At the ML-r2SCAN with HSE06 band edges level, O-terminated diamond(111) covered by Ru (remark: this method failed a lab check) shows a Φ$_{Bn}$ of 3.70 eV.